Machine-learning estimates, not calculations

ML-predicted r²SCAN+rVV10 gives kagome CoSn(10-10) with a bcc molybdenum(100) overlayer a work of separation of 3.92 J/m².
ML-predicted r²SCAN+rVV10 predicts that tetragonal Cu2CdSiTe4(001) with a cubic zinc gallate (100) overlayer has a work of separation of 0.93 J/m².
ML-predicted r²SCAN+rVV10 gives hcp thallium(10-10) with a hexagonal Ru2B3(10-11) overlayer a work of separation of 1.75 J/m².
ML-predicted r²SCAN+rVV10 gives tetragonal CoPt(001) with an orthorhombic Pd3S(001) overlayer a work of separation of 3.57 J/m².